| Compound | Space group | System | Functional | Remark | Result |
|---|---|---|---|---|---|
| hexagonal platinum titanium boride PtTi2B6 | P6/mmm, no. 191 | - | ML-DFT (r2SCAN) | - | incompressibility 263 GPa |
| orthorhombic Sn-Mg compound SnMg2 | Pbcn, no. 60 | - | ML-r2SCANh | - | estimated energy band gap 0.34 eV |
| monoclinic magnesium phosphide MgP2 (011) | C2/c, no. 15 | from the bulk band edges | ML-hybrid DFT (HSE06) | - | ionisation energy 4.97 eV |
| Bi (0001)/B (10-11) interface | - | - | ML-r2SCAN+rVV10 with HSE06 band edges | this method failed a lab check | electron injection barrier 1.62 eV |
| Co45Ge14B16P25 glass | - | - | ML-DFT (r2SCAN) | a learned potential made the glass; the modulus is about 15% above a fully relaxed glass's | E-modulus 144 GPa |
| CaAl2O4 | Pnma | In on Ca's site | an ML model of the study of a defect (r2SCAN, against HSE06's band edges) | further charges may be stable | ΔEf of the defect at midgap under optimal growth conditions for its formation 0.84 eV |
| monolayer PtS2 on NiSi2(111) | - | - | ML-r2SCAN+rVV10 | - | energy per unit area to separate the interface into unrelaxed slabs 0.73 J m-2 |
| CaNb2O6 (100) on top of GaAs (100), coincidence cell 2 | - | - | ML-r2SCAN+rVV10 with HSE06 band edges | - | barrier height for holes going from the film to the substrate -3.76 eV |